{"compound": "EuScAlSi2H2", "space_group": "P3m1", "system": "(11-20) surface", "method": "ML-RPBE", "H adsorption energy (RPBE) [eV]": -0.34}